{"formula": "Se48Si33As19 glass", "xc": "ML-r2SCAN+rVV10", "remark": "a learned potential made the glass", "avg. bond length [Å]": 2.34}
{"formula": "amorphous Ta66Y24Zr10 oxide", "xc": "ML-r2SCAN+rVV10", "remark": "a learned potential made the glass", "avg. bond length [Å]": 2.08}
{"formula": "P0.68Si0.32O1.17N0.78 glass", "xc": "ML-r2SCAN+rVV10", "remark": "a learned potential made the glass", "avg. bond length [Å]": 1.66}
{"formula": "amorphous La66B34 oxide", "xc": "ML-r2SCAN+rVV10", "remark": "a learned potential made the glass", "avg. bond length [Å]": 2.30}
{"formula": "amorphous As6Se78Hf16", "xc": "ML-r2SCAN+rVV10", "remark": "a learned potential made the glass", "avg. bond length [Å]": 2.46}
{"formula": "amorphous Al50Si28Y22 oxynitride with 59% N", "xc": "ML-r2SCAN+rVV10", "remark": "a learned potential made the glass", "avg. bond length [Å]": 1.97}
{"formula": "Se49Ge34Sb17 glass", "xc": "ML-r2SCAN+rVV10", "remark": "a learned potential made the glass", "avg. bond length [Å]": 2.54}
{"formula": "amorphous Zn57Ni43 oxide", "xc": "ML-r2SCAN+rVV10", "remark": "a learned potential made the glass", "avg. bond length [Å]": 2.02}
{"formula": "Nb0.69Ca0.31O1.36N0.45 glass", "xc": "ML-r2SCAN+rVV10", "remark": "a learned potential made the glass", "avg. bond length [Å]": 2.14}
{"formula": "amorphous Mo96La4 oxide", "xc": "ML-r2SCAN+rVV10", "remark": "a learned potential made the glass", "avg. bond length [Å]": 1.93}
{"formula": "amorphous Ta78Ni17Pb5 oxide", "xc": "ML-r2SCAN+rVV10", "remark": "a learned potential made the glass", "avg. bond length [Å]": 2.00}
{"formula": "amorphous Zr70W28Si2", "xc": "ML-DFT-r2SCAN", "remark": "a learned potential made the glass", "avg. bond length [Å]": 3.12}
{"formula": "amorphous Ga81Y19 oxynitride with 50% N", "xc": "ML-r2SCAN+rVV10", "remark": "a learned potential made the glass", "avg. bond length [Å]": 2.05}
{"formula": "amorphous Si69Zr18Ni13 oxide", "xc": "ML-r2SCAN+rVV10", "remark": "a learned potential made the glass", "avg. bond length [Å]": 1.77}
{"formula": "In2O3-SnO2-ZrO2 glass (42.9 mol% In2O3 and 5.7 mol% ZrO2, balance SnO2)", "xc": "ML-r2SCAN+rVV10", "remark": "a learned potential made the glass", "avg. bond length [Å]": 2.13}
{"formula": "amorphous Co59Fe11Li20S10", "xc": "ML-DFT-r2SCAN", "remark": "a learned potential made the glass", "avg. bond length [Å]": 2.54}